Rough figures, taken from calculations and perturbed at random

Task: estimate the approximate HSE result for the B_C-P_C associate in C (carbon) (Fd-3m, cubic).
Answer: binding energy Eb (B_C′ + P_C• -> (B_C–P_C)×, positive means attraction) 0.68 eV

Task: estimate the approximate HSE result for the Vac_F-Vac_F associate in fluorite calcium fluoride.
Answer: binding energy Eb (neutral pair from neutral constituents, positive means attraction) 0.59 eV

Q: What does approximate HSE give for the F_O-Zr_La associate in A-type lanthanum oxide?
A: The binding energy Eb (Fermi level at the host's own trapped hole's level, positive means attraction) is -0.28 eV.

Task: estimate the approximate HSE result for the Al_Hf-Ti_Hf associate in monoclinic hafnium oxide.
Answer: binding energy Eb (neutral pair from neutral constituents, positive means attraction) 0.01 eV

Q: What does approximate HSE give for the Cl_Se-Ta_W associate in 2H-tungsten diselenide?
A: The binding energy Eb (Cl_Se• + Ta_W′ -> (Cl_Se–Ta_W)×, positive means attraction) is 0.83 eV.

Q: What does approximate HSE give for interstitial N next to interstitial N in wurtzite GaN (P63mc)?
A: The binding energy Eb (N_i× + N_i• -> (N_i–N_i)•, positive means attraction) is 2.27 eV.

Q: What does approximate HSE give for the F_O-Ge_Y associate in cubic yttrium oxide (Ia-3, cubic) (remark: some electrons of F_O–Ge_Y(-4) may be the host's own; the host may rearrange around F_O–Ge_Y(-4); some electrons of Ge_Y(-3) may be the host's own)?
A: The binding energy Eb (Fermi level at the conduction band minimum, positive means attraction) is 0.76 eV.

Task: estimate the approximate HSE result for the C_i-N_i associate in 4H-silicon carbide (remark: N_i can rearrange into a lower defect).
Answer: binding energy Eb (C_i• + N_i× -> (C_i–N_i)•, positive means attraction) 4.31 eV

Task: estimate the approximate HSE result for the Cu_Ga-S_As associate in ZB gallium arsenide.
Answer: binding energy Eb (Cu_Ga′ + S_As• -> (Cu_Ga–S_As)×, positive means attraction) 0.47 eV

Task: estimate the approximate HSE result for the Hf_Al-Y_Al associate in alpha-alumina (R-3c, rhombohedral).
Answer: binding energy Eb (Hf_Al′ + Y_Al× -> (Hf_Al–Y_Al)′, positive means attraction) 0.46 eV

Task: estimate the approximate HSE result for Ge on Si's site next to S on Si's site in diamond cubic Si (Fd-3m).
Answer: binding energy Eb (Ge_Si× + S_Si× -> (Ge_Si–S_Si)×, positive means attraction) -0.07 eV

Task: estimate the approximate HSE result for the Si_Ge-Y_Ge associate in hexagonal germanium dioxide (remark: Si_Ge–Y_Ge can rearrange into a lower defect; the host may rearrange around Si_Ge–Y_Ge(+1); Y_Ge can rearrange into a lower defect; the host may rearrange around Y_Ge(+1)).
Answer: binding energy Eb (Si_Ge× + Y_Ge• -> (Si_Ge–Y_Ge)•, positive means attraction) 0.55 eV